Machine-learning estimates, not calculations

{"formula": "HfSiO4", "sg": "I41/amd", "case": "Mo on Si's site next to interstitial Mn", "xc": "ML-predicted HSE06", "pairing energy ((Mo_Si-Mn_i)′′′ from Mo_Si′′ + Mn_i′, isolated defects minus complex) [eV]": 0.82}